formula  method  remark  average cation CN
zinc hafnium magnesium oxide glass (Hf/(Zn+Hf+Mg) = 0.33, Mg/(Zn+Hf+Mg) = 0.2)  ML-r2SCAN+rVV10  a learned potential made the glass  4.98
amorphous B51Si28La21 oxide  ML-r2SCAN+rVV10  a learned potential made the glass  4.27
silicon lanthanum strontium oxide glass (La/(Si+La+Sr) = 0.28, Sr/(Si+La+Sr) = 0.04)  ML-r2SCAN+rVV10  a learned potential made the glass  4.95
ZrLaON glass (35.6 at.% Zr, 2.7 at.% La, 34.5 at.% O and 27.1 at.% N)  ML-r2SCAN+rVV10  a learned potential made the glass  6.01
Al-La-O glass (cation ratio Al:La = 84:16)  ML-r2SCAN+rVV10  a learned potential made the glass  4.92
tin indium zirconium oxide glass (In/(Sn+In+Zr) = 0.29, Zr/(Sn+In+Zr) = 0.13)  ML-r2SCAN+rVV10  a learned potential made the glass  5.91
aluminum zirconium titanium hafnium oxide glass (Zr/(Al+Zr+Ti+Hf) = 0.17, Ti/(Al+Zr+Ti+Hf) = 0.1, Hf/(Al+Zr+Ti+Hf) = 0.06)  ML-r2SCAN+rVV10  a learned potential made the glass  5.17
amorphous Hf56Zr32Al12 oxynitride with 54% N  ML-r2SCAN+rVV10  a learned potential made the glass  5.68
aluminum hafnium zinc oxide glass (Hf/(Al+Hf+Zn) = 0.34, Zn/(Al+Hf+Zn) = 0.08)  ML-r2SCAN+rVV10  a learned potential made the glass  5.19
zinc tungsten germanium oxide glass (W/(Zn+W+Ge) = 0.27, Ge/(Zn+W+Ge) = 0.14)  ML-r2SCAN+rVV10  a learned potential made the glass  4.55
amorphous Si55Ge20Zr13Nb12 oxide  ML-r2SCAN+rVV10  a learned potential made the glass  4.32
amorphous S44Sn34Mg22 oxide  ML-r2SCAN+rVV10  a learned potential made the glass  4.78
amorphous Si51Al41Ca8 oxide  ML-r2SCAN+rVV10  a learned potential made the glass  4.28
amorphous K30Al25Si23Mo22 oxide  ML-r2SCAN+rVV10  a learned potential made the glass  5.12
amorphous Si56P30Ti14 oxide  ML-r2SCAN+rVV10  a learned potential made the glass  4.16
amorphous Hf85Zr8Ta7 oxide  ML-r2SCAN+rVV10  a learned potential made the glass  6.43